CaGeI₄ (C2/m) / ML-HSE06+D3 / estimated Eg: 3.02 eV
O₅RuPd₂ (Pbam) / ML-r²SCAN / E_f: -0.74 eV/atom
ReTe2 (P-1), interstitial Cd / an ML model of the study of a defect (r²SCAN+rVV10, against HSE06's band edges) (remark: further charges may be stable) / mid-gap defect formation energy in the most favourable chemical-potential limit: 2.56 eV
amorphous As91Mg9 oxynitride with 40% N / an ML model of a learned potential / density (d): 3.97 g/cm^3
LiSi₃As₃ (P6₃/m), As self-interstitial (Asᵢ), in the growth environment that most promotes this defect / ML-r²SCAN+rVV10 with HSE06 band edges (remark: further charges may be stable) / midgap formation energy: 1.56 eV
NbS₃ (P2₁/c), Mg at the S position (Mg_S) / ML-HSE (remark: further charges may be stable) / (-1/0) thermodynamic transition level above the valence band edge: 0.89 eV
a-Hf₀.₅₃Al₀.₂₂La₀.₁₄Si₀.₁₁O₁.₈₂ / ML-r²SCAN with HSE06's shift (remark: a learned potential made the glass; this method failed a lab check) / estimated optical gap E_opt from Tauc extrapolation: 5.76 eV
Al4Ge4Sb2Se5 (P21/m) / ML-r²SCAN+rVV10 / direction-averaged phonon thermal conductivity of the isotopically pure crystal at 300 K from the Boltzmann transport equation with r2SCAN: 8.3 W/(m K)